# Estimates from a network trained on simulations for possibly hypothetical materials (not first-principles results)

ML-r²SCAN run on monoclinic N(BiF4)F (space group C2/c) finished: estimated bandgap volume deformation potential αV = 0.42 eV
ML-r2SCAN+U run on TaCr2CoO8 (space group Cm) finished: estimated bandgap volume deformation potential αV = 0.60 eV
ML-r2SCAN+rVV10 run on Ba3Cu2Ag4Sn3Se12 (space group C2/c) finished: estimated bandgap volume deformation potential αV = -0.87 eV
ML-r²SCAN run on tetragonal Na3PaF8 (sodium octafluoroprotactinate) (space group I4/mmm) finished: estimated bandgap volume deformation potential αV = -0.72 eV
ML-r2SCAN+rVV10 run on Sc3CdAlSe7 (space group P63) finished: estimated bandgap volume deformation potential αV = 1.53 eV
ML-r2SCAN+rVV10 run on orthorhombic SrSb2O3Cl2 (space group Pnma) finished: estimated bandgap volume deformation potential αV = 1.46 eV
ML-r2SCAN+rVV10 run on monoclinic Tl3Al13S21 (space group Cm) finished: estimated bandgap volume deformation potential αV = 0.79 eV
ML-r2SCAN+U run on monoclinic CaAg2CoF6 (space group P2_1/c) finished: estimated bandgap volume deformation potential αV = 0.33 eV
ML-r²SCAN run on cubic Sr2LaSbO6 (space group Fm-3m) finished: estimated bandgap volume deformation potential αV = -8.20 eV
ML-r2SCAN+rVV10 run on monoclinic Cs2Ga8NiSn2Te17 (space group C2/c) finished: estimated bandgap volume deformation potential αV = 1.17 eV
ML-r²SCAN run on monoclinic SrZn2SiP2C4 (space group C2/m) finished: estimated bandgap volume deformation potential αV = 0.91 eV
ML-r2SCAN+rVV10 run on BiGaAl2Te6 (space group C2/c) finished: estimated bandgap volume deformation potential αV = 2.20 eV
ML-r2SCAN+U run on monoclinic MnO(AsO4) (space group Cc) finished: estimated bandgap volume deformation potential αV = -0.38 eV
ML-r²SCAN run on LiSb4F13 (space group I-4) finished: estimated bandgap volume deformation potential αV = 0.87 eV
ML-r²SCAN run on orthorhombic CaAl3Ga3Si3O17 (space group Pnma) finished: estimated bandgap volume deformation potential αV = -1.97 eV
ML-r²SCAN run on hexagonal Pb5O(AsO4)3 (space group P6_3/m) finished: estimated bandgap volume deformation potential αV = 0.43 eV